Values estimated by a neural network for real and hypothetical materials

* TiO2(110) (P42/mnm) on top of orthorhombic Ba3P4(010): ML-r2SCAN+rVV10 (remark: this method failed a lab check) interface separation energy 0.96 J/m^2
* Mo2Ge2Se(215) surface (space group I41/amd): ML-r2SCAN meta-GGA work function 4.59 eV
* rhombohedral RbLaS2(10-14) on a monoclinic BiVO4(010) substrate: ML-r2SCAN+rVV10 with HSE06 band edges valence band offset Ev(RbLaS2) − Ev(BiVO4) 1.37 eV
* Co-Fe-B-Ni glass (13 at.% Fe, 12 at.% B and 7 at.% Ni, balance Co): ML-r2SCAN meta-GGA (remark: a learned potential made the glass) ρ 8.42 g/cm^3
* Ba2SrSi2Hg2Se9 (space group P-3m1): ML-HSE06 hybrid DFT predicted electronic band gap 2.02 eV
* Mg4LuCsS6 (space group R-3m), temperature: 300: ML-r2SCAN meta-GGA isotopically pure average lattice thermal conductivity at 300 K (r2SCAN, BTE) 7.1 W/mK
* Ga4CoN3 (space group P63/mmc), (10-12) surface: ML-r2SCAN meta-GGA specific surface energy 1.32 J/m^2
* MoTa on amorphous Al2O3: ML-r2SCAN meta-GGA (remark: a learned potential made the glass) unrelaxed work of adhesion 2.65 J/m^2
* Ir2NiCr9Y4Ca2(10-12) surface (space group P3m1): ML-r2SCAN meta-GGA work function 3.18 eV
* S in Ni at 850 K: ML-r2SCAN meta-GGA grain-boundary segregation free energy ΔG_seg -1.20 eV
* Ni6BAs2(0001) surface (space group P-62m): ML-r2SCAN+rVV10 specific surface energy 1.68 J/m^2
* amorphous S-Sb-Te-Ge (24 at.% Sb, 18 at.% Te and 11 at.% Ge, balance S): ML-r2SCAN+rVV10 (remark: a learned potential made the glass) ρ 4.20 g/cm^3
* amorphous Te-As-Se-Si-Ge (31 at.% As, 14 at.% Se, 10 at.% Si and 3 at.% Ge, balance Te): ML-r2SCAN+D3 (remark: a learned potential made the glass) formation energy 0.03 eV per atom
* cubic BaF2(111) on top of cubic Ge(100), coincidence cell 2: ML-r2SCAN+rVV10 (remark: this method failed a lab check) interface separation energy 0.47 J/m^2
* 1L GaS/CoSi2(111) interface: ML-r2SCAN+rVV10 with HSE06 band edges (remark: this method failed a lab check) Schottky barrier Φn 1.58 eV
* ScAs3Se6 (space group C2/c): ML-HSE06 hybrid DFT predicted electronic band gap 1.25 eV
* MoY2O6 (space group C2/c), Y_Mo–Mo_Y double antisite, charge: 0: ML-r2SCAN meta-GGA energy cost of swapping two nearby atoms 2.73 eV
* Cu3Sn (space group Cmcm), Cu and Sn on each other's sites, charge: 0: ML-r2SCAN meta-GGA energy cost of swapping two nearby atoms 1.05 eV
* cubic ZrO2(110) on top of rhombohedral BaSiF6(10-10): ML-r2SCAN+rVV10 (remark: this method failed a lab check) interface separation energy 0.70 J/m^2
* amorphous SiAlNbCaON (18.9 at.% Si, 10.4 at.% Al, 5 at.% Nb, 4.2 at.% Ca, 43.6 at.% O and 17.8 at.% N): ML-r2SCAN+rVV10 (remark: a learned potential made the glass) ρ 3.18 g/cm^3
* Pa6Sr2C5IBr3 (space group Cmm2): ML-r2SCAN+rVV10 predicted electronic band gap 0.00 eV
* amorphous strontium yttrium silicon oxide (Y/(Sr+Y+Si) = 0.37, Si/(Sr+Y+Si) = 0.19): ML-r2SCAN meta-GGA (remark: a learned potential made the glass) formation energy -3.34 eV per atom
* tetragonal MgF2(100) on an orthorhombic Au2O3(010) substrate, coincidence cell 2: ML-r2SCAN+rVV10 with HSE06 band edges valence band offset Ev(MgF2) − Ev(Au2O3) -3.38 eV
* SbP (space group P-6m2): ML-r2SCAN meta-GGA G 23.4 GPa